Estimates for ideal, clean interfaces

When perovskite LaLuO$_{3}$(100) with a tetragonal AgInSe$_{2}$(110) overlayer is calculated with estimated r2SCAN+rVV10, the work of separation is 1.1 J/m².

When P213 PtAl(100) on P63mc CdS(11-20) is calculated with estimated r2SCAN+rVV10 (remark: this method failed a lab check: work of separation), the work of separation is 1.4 J/m².

When Pm-3m HfIr3(100) on Pm-3m BaSnO3(100) is calculated with estimated r2SCAN+rVV10 (remark: this method failed a lab check: work of separation), the work of separation is 2.7 J/m².

We ran estimated r2SCAN+rVV10 on tetragonal Mo$_{5}$Si$_{3}$(110) with a cubic YPt$_{3}$(110) overlayer and found that its work of separation is 4.4 J/m².

We ran estimated r2SCAN+rVV10 on cubic RbCaF$_{3}$(110) with a pyrochlore La$_{2}$Zr$_{2}$O$_{7}$(110) overlayer and found that its work of separation is 0.8 J/m².

We ran estimated r2SCAN+rVV10 on cubic ZnAl₂O₄ (100) on a rhombohedral LiCoO₂ (10-14) substrate and found that its work of separation is 2.1 J/m².

We ran estimated r2SCAN+rVV10 on hexagonal AuSn(10$\bar{1}$1) with a hexagonal Ru(0001) overlayer and found that its work of separation is 2.9 J/m².

When hexagonal LaSeF(0001) with a rhombohedral BiI$_{3}$(01$\bar{1}$2) overlayer is calculated with estimated r2SCAN+rVV10, the work of separation is 0.5 J/m².

We ran estimated r2SCAN+rVV10 on Pnma NiSi(111) on Cmce Ga(001) and found that its work of separation is 2.5 J/m².

When Pm-3m Sc3InN(100) on P4/mbm Ta3B2(110) is calculated with estimated r2SCAN+rVV10, the work of separation is 3.8 J/m².

When hexagonal GaN(11$\bar{2}$0) with an orthorhombic Bi$_{2}$GeO$_{5}$(100) overlayer is calculated with estimated r2SCAN+rVV10, the work of separation is 2.7 J/m².

We ran estimated r2SCAN+rVV10 on orthorhombic GeAsSe(001) with a hexagonal YGa$_{2}$(0001) overlayer (remark: this method failed a lab check: work of separation) and found that its work of separation is 2.4 J/m².